Estimates, from a fitted model

compound | ML-estimated heat conductivity [W/(m K)]
VLi$_3$Se$_4$ 2.07
Si$_{0.9}$N$_{0.1}$ 13.3
BeAl1.99Cr0.01O4 (Pnma) 30.3
Sc$_{0.56}$Yb$_{1.44}$Si$_2$O$_7$ 3.89
TiGeO4 4.97
Ba2Co(SeO3)3 (P-1) 1.38
Sr$_3$BSb$_3$ 1.42
Mg$_2$Ge$_{0.23}$Si$_{0.77}$ 4.04
Na$_{0.7}$Ag$_{0.3}$InSe$_2$ 0.78
Li$_3$NbS$_{3.97}$Se$_{0.03}$ 2.19
Ca0.8064Ba0.2016Mg0.984Fe0.005Zn0.003C2O6 3.98
RbScP2O7 2.62
Eu$_2$SiSe$_4$ 1.11
PtNb$_2$S$_6$ 14.2
Sn$_2$Mn$_3$Te$_6$ 1.17
CrAgTe2 (R3m) 0.61
NiAgSb$_2$ 33.9
Li$_{0.09}$Ag$_{0.91}$InSe$_2$ 0.74
Ca0.08Eu0.92Ag0.95TeF 1.02
CuCr$_{1.5}$Sn$_{0.5}$S$_4$ 1.49
CsPbBr$_{2.5}$Cl$_{0.5}$ 0.282
NiCuS$_2$ 7.4
InAs$_{0.27}$Sb$_{0.73}$ 6.3
Ga$_5$Lu$_3$O$_{12}$ 7.4